Task: estimate the ML model of the bands' velocities (r2SCAN, with PBEsol's spin-orbit correction) result for NaMnZrS3 [Cmcm].
Answer: r2SCAN plasma frequency 2.10 eV

Q: What does ML-r2SCAN on a learned potential's paths give for S_{i} diffusion in CuTiS2 [No. 160] (path: the easiest)?
A: The migration barrier is 0.34 eV.

Q: What does ML-r2SCAN give for Ca3Mo on amorphous Al2O3 with 2 O/nm² between them (remark: a learned potential made the glass)?
A: The unrelaxed work of separation is 2.83 J/m^2.

Q: What does ML-r2SCAN give for a (100)-oriented surface of Nd3O2 [No. 62]?
A: The work function Φ is 2.85 eV.

Q: What does ML-r2SCAN+rVV10 with HSE06 band edges give for RuAl(110) on MgF2(101) (rutile structure)?
A: The E_c − E_F at the interface is 3.16 eV.

Task: estimate the ML-r2SCAN+rVV10 result for amorphous 66MgO-34TeO2 (mol%) (remark: a learned potential made the glass).
Answer: density (d) 4.38 g/cm^3

Q: What does ML-r2SCAN with HSE06 band edges give for AlN(000-1) covered by MgIn (remark: this method failed a lab check)?
A: The E_c − E_F at the interface is 1.83 eV.

Q: What does ML-DD-RSH-CAM with spin-orbit coupling give for HgIn4P4S [No. 8]?
A: The estimated band-gap energy is 1.25 eV.

Task: estimate the ML-PBEsol result for the (10-10) surface of HfTi4Nb2 [P-3m1].
Answer: surface energy σ 2.08 J/m^2

Q: What does ML-r2SCAN+rVV10 give for a (40-1)-oriented surface of Mg2NiSi2 [No. 12]?
A: The work function Φ is 3.98 eV.

Q: What does ML-r2SCAN give for Ti3Ni3CoAs4 [No. 6]?
A: The K_0 is 159 GPa.

Task: estimate the ML-HSE06 result for LaPSe3S [No. 1].
Answer: high-frequency dielectric constant 5.90

Q: What does an ML model of a dielectric-dependent hybrid+SOC give for BiScO3/CaHfO3 (substrate: PbZr0.25Sn0.75O3(001)) (remark: this method failed a lab check)?
A: The valence-band offset (BiScO3 minus CaHfO3) is 1.07 eV.

Q: What does ML-r2SCAN give for Y6Hf2C7 [No. 225]?
A: The ΔE_f is -0.45 eV per atom.

Q: What does ML-PBEsol give for HfNbMoIr [No. 216]?
A: The room-temperature resistivity is 14.5 micro-ohm cm.

Task: estimate the ML-r2SCAN+rVV10 result for NaSi3BO8 [No. 4].
Answer: modulus of rigidity (G) 53 GPa

Q: What does ML-PBE0 give for BaNbSb2O2F21 [No. 6]?
A: The ΔE_f is -2.36 eV per atom.

Q: What does ML-r2SCAN+rVV10 give for the TaS2/1L SnS junction?
A: The unrelaxed work of separation W_sep is 0.44 J/m^2.

Q: What does ML-r2SCAN give for a-Nb0.42Si0.24La0.23Hf0.11O0.838N0.838 (remark: a learned potential made the glass)?
A: The static relative permittivity ε_r is 22.9.

Q: What does ML-r2SCAN give for a (110)-oriented surface of K2AlP2S7 [No. 12]?
A: The *NH3 adsorption energy ΔE from r2SCAN is -0.77 eV.

Q: What does ML-r2SCAN+U give for MgCoFeO4 [Imma] (at 300 K)?
A: The κ_L (isotopically pure) is 35 W/(m·K).

Q: What does ML-r2SCAN with hybrid band edges give for amorphous B2Si2O7 on InGaAs2 (remark: a learned potential made the glass; this method failed a lab check)?
A: The conduction-band offset (B2Si2O7 minus InGaAs2) is 5.00 eV.

Task: estimate the ML-r2SCAN+rVV10 result for Ba4HfTh2Ag4Ge2Te15 [No. 2].
Answer: modulus of rigidity (G) 17.5 GPa

Q: What does ML-r2SCAN+rVV10 give for a (10-2)-oriented surface of Au3Ga(NO2)4(NO3)16 [No. 2]?
A: The E_vac − E_VBM is 7.97 eV.